A fitted model's guesses for real and hypothetical materials (not simulated directly).

When Sr2LaBiO6 (R-3) is calculated with ML-DFT-r2SCAN, the estimated energy band gap is 2.81 eV. We ran ML-r²SCAN with HSE06's shift on amorphous Ge37Se24S39 (remark: a learned potential made the glass; this method failed a lab check) and found that its estimated optical band gap (Tauc) is 1.71 eV. We ran ML-r²SCAN+rVV10 on amorphous Ge25S19Sb36Te20 (remark: a learned potential made the glass) and found that its mass density is 5.23 g cm⁻³. We ran ML-r²SCAN+rVV10 with HSE06 band edges on SrBi2Ta2O9(100) (Cmc2_1) grown on SrCaSn(001) (Pnma) and found that its valence-band edge of SrBi2Ta2O9 above that of SrCaSn is -3.26 eV.